A machine-learned model estimated all of the following values to approximate the stated functional; they are not calculations or measurements. Some random noise has been added.

The value we adopt for the ML-estimated HSE06 hybrid DFT interstitial trapping energy (energy before capture minus energy after, neutral charge states throughout) of a vacancy decorated with one Sb on adjacent substitutional sites in diamond cubic Si (Fd-3m) with an extra palladium atom between lattice sites attached is 3.3 eV.
Note that the ML-estimated r²SCAN+rVV10 work of separation after relaxation for the Au(111)/Ta2Si(112) boundary decorated with chlorine at an areal density of 11.4 nm^-2 (remark: this method has passed no lab check, and failed one on pairs that react) is 0.82 J m⁻².
With exchange and correlation described by ML-estimated HSE06 hybrid DFT, the association energy (> 0 is attractive) for neutral defects for a vacancy of Ge next to Se on Ge's site in diamond-cubic Ge (Fd-3m) is about 2.38 eV.
For the Zr_i-Ag_Ge complex in zinc-blende GeSi (ordered alloy), we find the ML-estimated HSE06 hybrid DFT association energy (neutral defects, positive if bound) to be about 1.98 eV.
For the trapping energy (energy released when the neutral cluster binds one more neutral interstitial) of an interstitial vanadium atom trapped by a complex of one vacancy and two Bi on adjoining lattice sites in diamond cubic Si (Fd-3m), ML-estimated HSE06 hybrid DFT yields 2.2 eV.
This section concerns the Re–Pt complex (Re_Ge–Pt_i) in diamond-cubic germanium (Fd-3m), whose Eb (positive if bound) for neutral defects in ML-estimated HSE06 hybrid DFT is 1.3 eV.
